Learned estimates of DFT results for possibly hypothetical materials (not simulated directly)

According to ML-r2SCAN meta-GGA, Mn3In4CuNi5O5 (Cmmm) has an ε_2 at 1.5 eV excluding the intraband (Drude) term of 14.
According to ML-r2SCAN meta-GGA, N3Ru3Sb2Si (P-62m) has a 33 component of the elastic stiffness tensor in Voigt notation of 281 GPa.